Estimates, from a fitted model

# ML-estimated bulk modulus [GPa]; ML-estimated highest optical mode frequency [cm⁻¹]; ML-estimated Young modulus [GPa]; ML-estimated formation enthalpy [eV/atom]; ML-estimated thermal conductivity [W/(m K)]
CuNi2S3 (Pnma) = 98, 370, 91, -0.42, 5.7
Ti0.7Pt0.3S2 = 48.2, 370, 73, -1.11, 9.2
Co3Cu13 = 147, 270, 151, 0.07, 83
GeWO4 = 189, 840, 239, -1.97, 6.5
BaDy2Al2O7 = 162, 760, 233, -3.66, 2.95
Al2.01SiO4.43F1.9H0.1 = 164, 1100, 274, -3.51, 10.0
Zn2GeH2S5 (Imm2) = 37.7, 1600, 50, -0.63, 2.48
SrH9Co (P63/mmc) = 30.8, 2300, 54, -0.18, 1.92
Bi2La8O15 = 111, 570, 126, -3.19, 1.56
Sr6Sn2NH = 37.9, 480, 63, -0.75, 0.87
Mo3Sb6.17Te0.83 = 112, 270, 156, -0.15, 3.63
NiF (nickel monofluoride) = 104, 390, 103, -1.41, 32.3
Cu3Se2Rb = 38.1, 210, 41.0, -0.54, 0.65
Sr0.92Cd0.08SO4 = 61, 1200, 63, -2.42, 1.83
CrBSe3 = 44.0, 820, 63, -0.51, 4.25
Cd2Ge = 59, 140, 66, 0.01, 12.1
SmCrSb3 = 81, 220, 85, -0.58, 8.5
Mn2CoRu = 158, 260, 229, -0.13, 25.5
CaTe0.7O0.3 = 49.8, 360, 63, -2.20, 2.48
TaVMo = 232, 310, 185, -0.11, 47.7
La2Si9Ir3 = 147, 440, 190, -0.73, 13.5
ZrH4 = 84, 1700, 126, -0.33, 14.0
Rb2Ce(PO4)2 = 47.3, 1100, 64, -2.91, 2.45
K1.27Na0.73MgC2O6 = 56, 1400, 75, -2.14, 2.16